ML estimates for real and hypothetical materials

Calculations on Ca₂SiSnO₆ (001) in P2₁/c with ML-r2SCAN+U yield a surface energy of 1.33 J/m^2.

Calculations on amorphous AlBOxNy (Al:B = 50:50, O:N = 60:40) with ML-r²SCAN (remark: a learned potential made the glass) yield a dielectric constant κ (static) of 7.15.

Calculations on Hg0.5Cd0.5Se0.6875Te0.3125/In0.125Al0.75Ga0.125As0.0625P0.0625Sb0.875 on InAs0.9375Sb0.0625(110) with ML-HSE06 with spin–orbit coupling (remark: this method failed a lab check) yield a valence band lineup (Hg₀.₅Cd₀.₅Se₀.₆₈₇₅Te₀.₃₁₂₅ measured from In₀.₁₂₅Al₀.₇₅Ga₀.₁₂₅As₀.₀₆₂₅P₀.₀₆₂₅Sb₀.₈₇₅) of -0.38 eV.

Calculations on CrTi₆As₂O₁₅ (001) in P2₁ with an ML model of the study of adsorption in HSE06 (starting from r2SCAN+rVV10's structures) yield a HSE06 adsorption energy of CO of -0.36 eV.

Calculations on Ni2In3 on InGaP2(110) with ML-r²SCAN yield an interfacial energy γ of 0.83 J/m^2.

With ML-r²SCAN, we obtain for YZn on 3C-SiC(001) an interfacial energy γ of 1.42 J/m^2.

Calculations on Ni₁₆Ta₃N₁₀ in P4/mmm with ML-r²SCAN yield an estimated band-gap energy of 0.00 eV.

With ML-r2SCAN+rVV10, we obtain for trigonal SrMg₂Sb₂(0001)/tetragonal niobium phosphide (001) (remark: this method failed a lab check) a work of interfacial separation of 2.29 J/m^2.

Calculations on Ba2NiYSbO3 in P4/nmm with ML-r2SCAN+rVV10 yield an estimated band-gap energy of 0.00 eV.

Calculations on K₂Ba₄O (011) in P2₁/m with an ML model of the study of adsorption in HSE06 (starting from r2SCAN's structures) yield a hydrogen adsorption energy calculated with the HSE06 hybrid functional of -0.54 eV.

Calculations on KZn(AmH4)Cl2 in P1 with ML-HSE06 yield an ε∞ of 3.26.

With ML-r2SCAN and r2SCAN+rVV10, we obtain for ZnMnTe₂ in P3m1 an εs of 9.6.